Calculated results with some random noise added

## 4H-silicon carbide (P6_3mc), interstitial C next to vanadium at the Si position
approximate HSE06 results
transition level below conduction band (+3/+2): 3.01 eV

## α-Al2O3 (R-3c), C on Al's site next to La on Al's site
approximate HSE06 results
transition level above valence band (+1/0): 4.8 eV

## ZnO (zinc(II) oxide), N_O–Cl_O
approximate HSE06 results
transition level above valence band (+1/0): 0.56 eV

## AlN (aluminum nitride), N_i–N_i
approximate HSE06 results
binding energy (positive if they attract) (N_i(0) + N_i(+1) → N_i–N_i(+1)): 2.22 eV

## baddeleyite-type hafnium dioxide, Zr_Hf–Nb_Hf
approximate HSE06 results
transition level above valence band (+1/0): 3.66 eV

## ordered Hf0.5Zr0.5O2 (Pc), Ti_Hf–Ga_Hf, long-range-ordered alloy
approximate HSE06 results
remark: the host may rearrange around Ga_Hf–Ti_Hf(+1)
transition level above valence band (+1/0): 0.86 eV

## TaC (tantalum monocarbide) (Fm-3m), Ta-vacancy-assisted migration of Ta-site Ni, rock-salt
approximate r2SCAN results
migration barrier (in all three dimensions): 3.76 eV

## BeO (beryllia) (P6_3mc), H_i migration, wurtzite, q=+1
approximate r2SCAN results
migration barrier (within the (0 0 1) plane): 0.95 eV

## zinc-blende Si0.5Ge0.5, F_i–P_Ge, long-range-ordered alloy
approximate HSE06 results
remark: F_i can rearrange into a lower defect
binding energy (positive if they attract) (between neutral defects): 1.62 eV

## hexagonal lanthanum(III) oxide, V_O–N_O
approximate HSE06 results
remark: the host may rearrange around N_O(+2); a level of N_O–v_O may be missing
binding energy (positive if they attract) (N_O(+2) + v_O(+2) → N_O–v_O(+4)): -0.35 eV

## C-type yttrium(III) oxide, Zr_Y–Si_Y
approximate HSE06 results
binding energy (positive if they attract) (Si_Y(-1) + Zr_Y(0) → Si_Y–Zr_Y(-1)): 0.9 eV

## C (carbon) (Fd-3m), Pd_i migration, diamond-cubic, q=0
approximate r2SCAN results
migration barrier (in all three dimensions): 4.24 eV

## GaAs (gallium(III) arsenide), H_i–Cu_Ga
approximate HSE06 results
binding energy (positive if they attract) (between neutral defects): 2.1 eV

## Si (silicon), Cr_i migration, q=+1, unpaired electrons: 5
approximate HSE06 results
migration barrier (in all three dimensions): 0.53 eV

## rhombohedral LaAlO3 (R-3c), F on O's site next to a vacancy of La
approximate HSE06 results
binding energy (positive if they attract) (F_O(+1) + v_La(-2) → F_O–v_La(-1)): 0.37 eV

## GaN (gallium(III) nitride), Cd_Ga–Al_Ga
approximate HSE06 results
transition level above valence band (0/-1): 0.15 eV

## bixbyite indium sesquioxide (Ia-3), V_In–F_O
approximate HSE06 results
remark: the host may rearrange around F_O–v_In(+2); the host may rearrange around F_O–v_In(+1)
transition level above valence band (+2/+1): 0.56 eV

## α-quartz silicon dioxide (P3_221), H_i–V_Si
approximate HSE06 results
remark: v_Si–H_i(-3) may not be converged; v_Si(-4) may not be converged
binding energy (positive if they attract) (Fermi level at the conduction band's bottom): 1.44 eV

## CaF2 (calcium fluoride) (Fm-3m), Ca-vacancy-assisted migration of Ca-site Al, fluorite-type, q=-1
approximate HSE06 results
migration barrier (in all three dimensions): 1.63 eV

## cubic boron nitride, C_B–C_B
approximate HSE06 results
binding energy (positive if they attract) (C_B(+1) + C_B(+1) → C_B–C_B(+2)): -0.78 eV

## MgO (magnesia), N_O–B_Mg
approximate HSE06 results
remark: B_Mg–N_O(+4) has rearranged away from the named sites; B_Mg–N_O(+4) may not be converged
binding energy (positive if they attract) (B_Mg(+1) + N_O(+3) → B_Mg–N_O(+4)): 3.11 eV

## Ti (titanium) (P6_3/mmc), Ti-vacancy-assisted migration of Ti-site Zn, hcp
approximate r2SCAN results
migration barrier (within the (0 0 1) plane): 1.34 eV

## InP (F-43m), Cl migration by the interstitial mechanism, zinc-blende, charge +1
approximate r2SCAN results
migration barrier (in all three dimensions): 0.65 eV

## molybdenite (molybdenum(IV) sulfide) (P6_3/mmc), Cl_S–C_S
approximate HSE06 results
binding energy (positive if they attract) (C_S(-1) + Cl_S(0) → C_S–Cl_S(-1)): 1.02 eV